* CaTa2Se6 [P-31m, #162]: ML-r2SCAN+rVV10 mh* along c 1.1 m_e
* YAgSnSe3 [Cmcm]: ML-r2SCAN+rVV10 mh* along c 0.9 m_e
* RbMoO2(SbO4) [Fddd, #70]: ML-DFT (r2SCAN) mh* along c 7 m_e
* CsYZnSe3 [Cmcm, #63]: ML-r2SCAN+rVV10 mh* along c 2.2 m_e
* YMnCrO5 [Pbam]: ML-r2SCAN+U mh* along c 4 m_e
* AgCu9Be5Si5Te20 [I-4, #82]: ML-r2SCAN+rVV10 mh* along c 0.6 m_e
* ordered NaSnSb0.5As0.5 [P3m1, #156]: ML-r2SCAN+rVV10 mh* along c 0.21 m_e
* ZrPtSn [P-1]: ML-DFT (r2SCAN) mh* along c 1.3 m_e
* Ba2FeAlO5 [Ima2, #46]: ML-r2SCAN+U mh* along c 2.9 m_e
* Cs2Pd(CN)4Br2 [P-1, #2]: ML-DFT (r2SCAN) mh* along c 4 m_e
* BeZnTe2 [P-4m2, #115]: ML-r2SCAN+rVV10 mh* along c 0.6 m_e
* PbHo2S4 [I-4m2, #119]: ML-DFT (r2SCAN) mh* along c 1.0 m_e
* Rb3Nb3Al3BiSb2O15 [P-3m1]: ML-DFT (r2SCAN) mh* along c 8 m_e
* Fr2RbBi2Cl9 [P321]: ML-r2SCAN+rVV10 mh* along c 0.6 m_e
* As4ON6 [Pc, #7]: ML-DFT (r2SCAN) mh* along c 2.7 m_e
* Cs2BiScSe4 [R-3, #148]: ML-r2SCAN+rVV10 mh* along c 3 m_e
* CaCoRhO4 [Imma, #74]: ML-r2SCAN+U mh* along c 2.8 m_e
* Ba5As4TeS14 [P4/mnc, #128]: ML-DFT (r2SCAN) mh* along c 2.4 m_e
* La2AlCrO6 [P21/c]: ML-DFT (r2SCAN) mh* along c 3 m_e
* KLi2LaBi2 [P-3m1]: ML-DFT (r2SCAN) mh* along c 0.4 m_e
* MnO(SeO4) [P-1, #2]: ML-r2SCAN+U mh* along c 0.9 m_e
* AgMn2Cr3O8 [R3m]: ML-r2SCAN+U mh* along c 4 m_e
* KGaSn5SeO13 [P1, #1]: ML-DFT (r2SCAN) mh* along c 11 m_e
* Be6SiO8 [I-42m, #121]: ML-DFT (r2SCAN) mh* along c 2.4 m_e
* K6SnTe2Br12F6 [P1]: ML-r2SCAN+rVV10 mh* along c 3 m_e
* SrPbF4 [P4/mmm, #123]: ML-DFT (r2SCAN) mh* along c 2.5 m_e
* LiPaN2 [I41/amd]: ML-DFT (r2SCAN) mh* along c 1.4 m_e
* ScCrF5 [P21/m]: ML-r2SCAN+U mh* along c 10 m_e
* LaMg2MnH8 [P-3m1, #164]: ML-DFT (r2SCAN) mh* along c 3 m_e
* MgTh2O5 [Cmcm, #63]: ML-DFT (r2SCAN) mh* along c 1.4 m_e
* Ca2Lu2W2Br4O11 [P-1]: ML-DFT (r2SCAN) mh* along c 2.2 m_e
* HfTi7VSi8O30 [Pm]: ML-r2SCAN+U mh* along c 15 m_e